Values estimated by a neural network for real and hypothetical materials (not simulated directly)

1. P0.28Te0.21Se0.51 glass: ML-r²SCAN+D3 (remark: a learned potential made the glass) per-atom formation energy -0.02 eV per atom
2. amorphous As16Ga10Ge24Se50: ML-r²SCAN+rVV10 (remark: a learned potential made the glass) Young modulus 27.3 GPa
3. film of P-4m2 CdZnTe2(001) [zincblende (100)] on Ibam SiSe2(010): ML-r²SCAN+rVV10 (remark: this method failed a lab check) interface separation energy 0.20 J/m²
4. rock salt-structured ZrN(001) with a Sc(0001) overlayer: ML-r²SCAN+rVV10 (remark: this method failed a lab check) work of interfacial separation per unit area 2.73 J/m²
5. GdCo4Ni [P-6m2], (10-11) face: ML-r²SCAN vacuum work function 3.84 eV
6. HgCaO2 [C2/m], (20-1) face: ML-r²SCAN+rVV10 E_surf 0.59 J/m²
7. rhombohedral perovskite-structured LaAlO3(11−20) with a Pt(001) overlayer: ML-r²SCAN+rVV10 (remark: this method failed a lab check) work of interfacial separation per unit area 1.51 J/m²
8. RhTe2/ML TiS3 junction: ML-r²SCAN+rVV10 W_ad (unrelaxed) 0.33 J/m²
9. LiSrYS3 [Pnma], (010) face: ML-r²SCAN IP 4.95 eV
10. amorphous In33Te67: ML-r²SCAN+rVV10 (remark: a learned potential made the glass) gravimetric density 5.71 g/cm^3
11. AgCu2PS4 [Pmn21], interstitial H: an ML model of the study of a defect (r²SCAN, against HSE06's band edges) (remark: further charges may be stable) ΔE_f of the defect at midgap under optimal growth conditions for its formation 1.88 eV
12. NaCl·2H2O [P2_1/c]: ML-r²SCAN+rVV10 (remark: without LO-TO splitting) highest optical phonon frequency at Γ 3775 cm^-1